Ra8PoIrO12 in R-3c was studied in ML-HSE06, where its optical permittivity ε_opt equals 4.34.
Within ML-HSE06, La3Mn2S6Cl in P21 is found to have an optical permittivity ε_opt of 6.08.
CsScS2 in P3121 was studied in ML-r2SCAN, where its optical permittivity ε_opt equals 3.93.
Within ML-r2SCAN, BaSrZr2Bi2O9 in P1 is found to have an optical permittivity ε_opt of 5.02.
Within ML-HSE06, NiTi2O5 in C2/c is found to have an optical permittivity ε_opt of 5.38.
Cu2GaAlSeS3 in P-1 was studied in ML-HSE06, where its optical permittivity ε_opt equals 6.11.
Within ML-HSE06, Li2TeO3 in C2/c is found to have an optical permittivity ε_opt of 3.03.
Within ML-r2SCAN and r2SCAN+rVV10, YBiSe3 in P21/m is found to have an optical permittivity ε_opt of 8.6.
Ba2LaGaS5 in P-1 was studied in ML-r2SCAN and r2SCAN+rVV10, where its optical permittivity ε_opt equals 5.03.
Be2SrSi6O12N2 in P-3 was studied in ML-r2SCAN, where its optical permittivity ε_opt equals 2.74.
Within ML-HSE06, CuFe(P2O7)2 in P1 is found to have an optical permittivity ε_opt of 4.47.
Within ML-r2SCAN, ZnAl2Se3Te in P1 is found to have an optical permittivity ε_opt of 6.12.